Machine-learning estimates, not calculations

We ran surrogate r2SCAN+rVV10 on hexagonal Zr5Si3(0001) on top of body-centered cubic niobium(111) and found that its work of separation is 4.47 J m-2.